Surrogate-model predictions

According to estimated r2SCAN+rVV10, trinickel boride (001) [Pnma] on a calcium oxide (100) [Fm-3m] substrate (remark: this method failed a lab check: work of separation) has a work of separation of 1.6 J m-2. At the estimated r2SCAN+rVV10 level, F-43m ZnS(111)A on P-421m BaSe3(100) shows a work of separation of 0.65 J m-2. According to estimated r2SCAN+rVV10, Si3Ge(112) [P-4m2] [diamond structure (110)] on a magnesium fluoride (100) [P4_2/mnm] substrate has a work of separation of 0.36 J m-2. At the estimated r2SCAN+rVV10 level, NdZn(100) [Pm-3m] on a niobium phosphide (001) [I4_1md] substrate shows a work of separation of 3.33 J m-2. According to estimated r2SCAN+rVV10, the lead(001)/yttrium monosilicide (111) (CrB structure) interface (remark: this method has passed no lab check, and failed one on pairs that react) has a work of separation of 1.15 J m-2. According to estimated r2SCAN+rVV10, Co2MnGa(111) [Fm-3m] on a niobium nitride (10-11) [P-6m2] substrate has a work of separation of 4.28 J m-2. At the estimated r2SCAN+rVV10 level, technetium(0001) [P6_3/mmc] on a HfGeTe4(010) [Cmc2_1] substrate (remark: this method failed a lab check: work of separation) shows a work of separation of 1.77 J m-2. At the estimated r2SCAN+rVV10 level, Ti3AlC(111) [Pm-3m] on a niobium arsenide (001) [I4_1md] substrate shows a work of separation of 4.63 J m-2. At the estimated r2SCAN+rVV10 level, potassium fluoride (100) [Fm-3m] on an indium germanate (010) [C2/m] substrate shows a work of separation of 0.75 J m-2. At the estimated r2SCAN+rVV10 level, Cmcm Ta3N5(001) on Fd-3m Ge(111) shows a work of separation of 1.38 J m-2. At the estimated r2SCAN+rVV10 level, I41md TaP(001) on Pm-3m RbCaF3(100) (remark: this method failed a lab check: work of separation) shows a work of separation of 1.05 J m-2. At the estimated r2SCAN+rVV10 level, niobium nitride (10-10) [P-6m2] on an osmium(0001) [P6_3/mmc] substrate shows a work of separation of 3 J m-2.